Q: What does ML-DFT-r2SCAN give for Sr5Ga2Sn5 in No. 12?
A: The absorptance averaged over the solar spectrum in the opaque limit is 47 %.

Q: What does ML-DFT-r2SCAN give for La2MgPd4Ga3 in No. 115?
A: The absorptance averaged over the solar spectrum in the opaque limit is 35 %.

Task: estimate the ML-DFT-r2SCAN result for LaNi5Ge2 in No. 71.
Answer: absorptance averaged over the solar spectrum in the opaque limit 39 %

Q: What does ML-DFT-r2SCAN give for Hf3Rh in Cmcm?
A: The absorptance averaged over the solar spectrum in the opaque limit is 40 %.

Task: estimate the ML-DFT-r2SCAN result for MgIrPdZn in No. 47.
Answer: absorptance averaged over the solar spectrum in the opaque limit 39 %

Q: What does ML-DFT-r2SCAN give for PuSc2ZnSnGeB6 in No. 59?
A: The absorptance averaged over the solar spectrum in the opaque limit is 48 %.

Q: What does ML-DFT-r2SCAN give for Sc3Ni8Al in No. 160?
A: The absorptance averaged over the solar spectrum in the opaque limit is 37 %.

Q: What does ML-DFT-r2SCAN give for La11In4Ag3 in No. 10?
A: The absorptance averaged over the solar spectrum in the opaque limit is 39 %.